Within ML-DFT-r2SCAN, BiGdLi2O2Te2 [P4mm] is found to have a hole mass of 0.5 m_e.
Be2Ga2GeTe3 [P21] (carriers: holes) was studied in ML-HSE06 with spin-orbit coupling where it matters, averaged at 300 K, over all directions, where its mean hole mass in HSE06 equals 0.31 mₑ.
Cs₂LiAlF₆ [P3̄m1, trigonal] was studied in ML-DFT-r2SCAN, where its hole mass equals 17 m_e.
Within ML-r2SCAN+rVV10, La₄Ti₃Re₄CO₂₈ [P2, monoclinic] is found to have a hole mass of 15 m_e.
AgCd₃Zr₃F₂₀ [P6₃/m, hexagonal] was studied in ML-DFT-r2SCAN, where its hole mass equals 4 m_e.
Within ML-DFT-r2SCAN, BaHgZnF₆ [P3̄1c, trigonal] is found to have a hole mass of 10 m_e.
Li8Hf3ZrTl8Te16 [C222] was studied in ML-r2SCAN+rVV10, where its hole mass equals 0.6 m_e.
Sm₂H₆N₂La₂ [P2₁/c, monoclinic] was studied in ML-r2SCAN+rVV10, where its hole mass equals 0.7 m_e.
La2CoPdO6 [R-3] was studied in ML-r2SCAN+U, where its hole mass equals 1.5 m_e.
Li₂PbBeBr₈ [P4̄, tetragonal] was studied in ML-DFT-r2SCAN, where its hole mass equals 3 m_e.
Li₃Fe(BO₃)₂ [P2₁/c, monoclinic] was studied in ML-r2SCAN+U, where its hole mass equals 8 m_e.
Ba₆TiNi₃Sn₂O₁₅ [P4/mmm, tetragonal] was studied in ML-r2SCAN+rVV10, where its hole mass equals 1.3 m_e.
Within ML-r2SCAN+U+rVV10, FeBrCl [Cmc2₁, orthorhombic] is found to have a hole mass of 8 m_e.
RbCrSb2Te5As2S5 [C2] was studied in ML-r2SCAN+rVV10, where its hole mass equals 1.5 m_e.
Within ML-DFT-r2SCAN, ZnAlF₅ [C2/c, monoclinic] is found to have a hole mass of 4 m_e.
Within ML-DFT-r2SCAN, SrNdGaO₄ [Aem2, orthorhombic] is found to have a hole mass of 2.3 m_e.
Na2V3O7 [P-3] was studied in ML-r2SCAN+U, where its hole mass equals 9 m_e.
Within ML-r2SCAN+rVV10, CsPbBrCl₂ [P4/mbm, tetragonal] is found to have a hole mass of 0.22 m_e.
Na₉Cu₇O₈ [Amm2, orthorhombic] was studied in ML-r2SCAN+U, where its hole mass equals 7 m_e.
Within ML-DFT-r2SCAN, LiCu3Ge2O6 [R-3c] is found to have a hole mass of 3 m_e.
Within ML-r2SCAN+rVV10, MgSnPo₂ [R3m, rhombohedral] is found to have a hole mass of 0.30 m_e.
Within ML-DFT-r2SCAN, NiEr3Cr8S16 [R3m] is found to have a hole mass of 6 m_e.
NiV₄O₈ [P1̄, triclinic] was studied in ML-DFT-HSE06, where its hole mass equals 3.2 m_e.
Cr₅H₄O₃N₂ [F4̄3m, cubic] was studied in ML-r2SCAN+rVV10, where its hole mass equals 7 m_e.
Within ML-r2SCAN+rVV10, Rb₂K₂HfSe₄ [C222, orthorhombic] is found to have a hole mass of 1.9 m_e.
Within ML-r2SCAN+U, BiGaO3 [R-3c] is found to have a hole mass of 1.6 m_e.
Within ML-DFT-r2SCAN, K3ScMo2O9 [P-3m1] is found to have a hole mass of 2.4 m_e.
Within ML-r2SCAN+rVV10, Ti₇TeO₁₆ [Cm, monoclinic] is found to have a hole mass of 5 m_e.
Ca₁₅W₅Br₄Cl₆O₂₅ [Cmmm, orthorhombic] was studied in ML-DFT-r2SCAN, where its hole mass equals 4 m_e.
Within ML-r2SCAN+U, MnCoRhF₁₂ [R3̄, rhombohedral] is found to have a hole mass of 13 m_e.
NaHg₂O₂Br [P6₂22, hexagonal] was studied in ML-DFT-r2SCAN, where its hole mass equals 2.3 m_e.
Within ML-r2SCAN+rVV10, CsTlCuCl3 [Cmcm] is found to have a hole mass of 5 m_e.